## orthorhombic MgIn2Si (No. 62)
ML-r2SCAN meta-GGA results
estimated VBM–CBM gap: 0.0 eV

## CoPd2Pt8 (C2/m)
ML-r2SCAN meta-GGA results
estimated VBM–CBM gap: 0.0 eV

## tetragonal TaTe4P2ICl4 (No. 123)
ML-vdW-DF-cx results
estimated VBM–CBM gap: 0.3 eV

## tetragonal BaAu2AlBi (No. 129)
ML-r2SCAN meta-GGA results
estimated VBM–CBM gap: 0.0 eV

## rhombohedral LiZr2Rh2AgSn2 (No. 160)
ML-r2SCAN+rVV10 results
estimated VBM–CBM gap: 0.5 eV

## monoclinic Sc6C2ON2 (No. 12)
ML-r2SCANh results
estimated VBM–CBM gap: 0.0 eV

## tetragonal LaGaCo2Au5 (No. 128)
ML-r2SCAN meta-GGA results
estimated VBM–CBM gap: 0.0 eV

## orthorhombic Ba3MnN4 (No. 61)
ML-r2SCAN meta-GGA results
estimated VBM–CBM gap: 0.0 eV

## ScMnFe2C (P4/mmm)
ML-r2SCAN meta-GGA results
estimated VBM–CBM gap: 0.0 eV

## rhombohedral CuMn3(CO3)4 (No. 155)
ML-r2SCAN+U results
estimated VBM–CBM gap: 0.0 eV

## tetragonal Pa2O2Te (No. 139)
ML-r2SCAN meta-GGA results
estimated VBM–CBM gap: 0.0 eV

## tetragonal Zr8TaN9 (No. 139)
ML-r2SCAN meta-GGA results
estimated VBM–CBM gap: 0.0 eV